However they are worded, all statements below give machine-learned estimates of the named method's results, not calculations or measurements. Some random noise has been added.

Our surrogate hybrid DFT (HSE06) estimate of the sequential binding energy (energy with which the preformed neutral cluster holds one further neutral interstitial) for a monovacancy with three Sb substituted in its first shell in diamond cubic elemental silicon (Fd3̄m) with the Na_i defect attached is 1.8 eV.
Entry for Na on Si's site next to interstitial B in diamond cubic Si (Fd-3m): surrogate hybrid DFT (HSE06) binding energy (positive if they attract) (between neutral defects) = 4.6 eV.
We consider the W interstitial held at the InV cluster in α-Ge, for which the surrogate hybrid DFT (HSE06) interstitial trapping energy (energy before capture minus energy after, neutral charge states throughout) is 2.5 eV.
The surrogate hybrid DFT (HSE06) data give the pairing energy (neutral pair from neutral constituents, > 0 is attractive) for the Mn-Ti pair (Mn_{Ge}–Tiᵢ) in diamond-cubic germanium as 2.35 eV.
System: a complex of a sulfur dopant on a silicon site and a ruthenium dopant on a silicon site in zinc-blende SiGe (F-43m, long-range-ordered alloy); functional: surrogate hybrid DFT (HSE06); pair binding energy (energy released on pairing) for neutral defects: 1.92 eV.
For Sn on Si's site next to interstitial Cl in diamond cubic Si (Fd-3m), the surrogate hybrid DFT (HSE06) pairing energy (energy cost of separating the pair) for neutral pair from neutral constituents is about -0.5 eV.
The short answer is that the surrogate hybrid DFT (HSE06) binding energy Eb for neutral defects (energy cost of separating the pair) for Nbᵢ–As_Ge in Ge is about 0.7 eV.
